According to ML-r2SCAN meta-GGA, a neutral O vacancy in V(SeO3)2 [P21/c] (O-rich) has a formation energy E_f of 2.04 eV.
According to ML-r2SCAN meta-GGA, tetragonal Hf4NbIr3 intermetallic [I4/mmm] has a predicted energy gap of 0.00 eV.
At the ML-r2SCAN+rVV10 with HSE06 band edges level, Pmc2_1 InGaN2 (100) [wurtzite (11-20)]/P-62m calcium monophosphide (10-10) shows a VBO (InGaN2 relative to CaP) of -1.28 eV.
At the ML-r2SCAN+rVV10 level, Ag2CdSnTe4 [Pmn21] (at 300 K) shows an isotope-pure lattice thermal conductivity (LTC) of 0.88 W/m-K.